compound, symmetry, theory, Debye temperature [K]
La29ZnIn12Pd21, R-3m, ML-r²SCAN, 176